Estimated by a model fitted to DFT

Im-3m Cr(111) on P21212 Pd7Se4(010); estimated r2SCAN+rVV10; W$_{sep}$ 3.9 J m⁻²
Pnma Co2Si(001) on Pm-3n W(110); estimated r2SCAN+rVV10; W$_{sep}$ 5.3 J m⁻²
Fm$\bar{3}$m Pt(110)/Fm$\bar{3}$m KH(110) interface; estimated r2SCAN+rVV10 (remark: this method failed a lab check: work of separation); W$_{sep}$ 2.1 J m⁻²
Pnma HfSi(001)/Pm$\bar{3}$m LaCd(110) interface; estimated r2SCAN+rVV10; W$_{sep}$ 2.2 J m⁻²